Machine-learning estimates, not calculations

With ML-estimated r2SCAN+rVV10, we obtain for WTe2(001) covered by CoPt(101) a separation work of 1.21 J m-2. Calculations on In(101) on MnP-type PtSi(011) with ML-estimated r2SCAN+rVV10 (remark: this method has passed no lab check, and failed one on pairs that react) yield an ideal work of separation (W_sep) of 1.61 J m-2. Calculations on NaBr(110) covered by ZrB12(110) with ML-estimated r2SCAN+rVV10 (remark: this method failed a lab check: work of separation) yield a separation work of 0.68 J m-2. With ML-estimated r2SCAN+rVV10, we obtain for Ge(110) covered by Li(110) (remark: this method failed a lab check: work of separation) a separation work of 2.18 J m-2. With ML-estimated r2SCAN+rVV10, we obtain for R-3m NaTlO2(10-14) on I4/mcm BaTe2(112) a separation work of 0.69 J m-2. Calculations on PdS(110) covered by Cu(111) with ML-estimated r2SCAN+rVV10 (remark: this method failed a lab check: work of separation) yield a separation work of 1.67 J m-2. With ML-estimated r2SCAN+rVV10, we obtain for InSb(100) covered by TaGe2(10-10) (remark: this method failed a lab check: work of separation) a separation work of 1.59 J m-2. Calculations on CoSi2(111) covered by Nb3B4(101) with ML-estimated r2SCAN+rVV10 yield a separation work of 3.68 J m-2. With ML-estimated r2SCAN+rVV10, we obtain for Au2O3(110) covered by Bi2O2Se(103) a separation work of 2.17 J m-2. Calculations on Nb3Sn(110) covered by ScPt(110) with ML-estimated r2SCAN+rVV10 yield a separation work of 3.37 J m-2. With ML-estimated r2SCAN+rVV10, we obtain for CdSnAs2(100) covered by ErSb(100) (remark: this method failed a lab check: work of separation) a separation work of 0.71 J m-2. Calculations on La(111) on V-terminated aluminium diboride-type VB2(0001) with ML-estimated r2SCAN+rVV10 (remark: this method has passed no lab check, and failed one on pairs that react) yield an ideal work of separation (W_sep) of 3.08 J m-2. With ML-estimated r2SCAN+rVV10, we obtain for Pb(001) on wolframite-type MgWO4(−111) (remark: this method failed a lab check: a work of adhesion's change between two substrates) an ideal work of separation (W_sep) of 0.36 J m-2. Calculations on AuSn(0001) covered by TaN(10-11) [P-6m2] with ML-estimated r2SCAN+rVV10 yield a separation work of 3.2 J m-2. Calculations on Fm-3m Co2MnGa(100) on R-3m LiPb(10-11) with ML-estimated r2SCAN+rVV10 yield a separation work of 2.26 J m-2. With ML-estimated r2SCAN+rVV10, we obtain for cubic CdSe(100) covered by Ni3Se2(01-12) (remark: this method failed a lab check: work of separation) a separation work of 1.18 J m-2. Calculations on LaMg2(100) covered by ZrNi3(0001) with ML-estimated r2SCAN+rVV10 yield a separation work of 2.66 J m-2. Calculations on Hf(10-10) covered by AuSn4(110) with ML-estimated r2SCAN+rVV10 yield a separation work of 2.88 J m-2. Calculations on Cu(100) covered by hexagonal NbN(10-12) with ML-estimated r2SCAN+rVV10 yield a separation work of 3.4 J m-2. Calculations on NbSe3(001) covered by A15 W(100) with ML-estimated r2SCAN+rVV10 yield a separation work of 2.79 J m-2. With ML-estimated r2SCAN+rVV10, we obtain for RbF(100) covered by TbN(100) a separation work of 0.39 J m-2. With ML-estimated r2SCAN+rVV10, we obtain for CdUO4(010) covered by V2AlC(0001) (remark: this method failed a lab check: work of separation) a separation work of 3.04 J m-2. Calculations on PbI2(0001) covered by GaP(111)A with ML-estimated r2SCAN+rVV10 yield a separation work of 0.44 J m-2. Calculations on Ti3AlN(100) covered by In(101) with ML-estimated r2SCAN+rVV10 yield a separation work of 2.04 J m-2.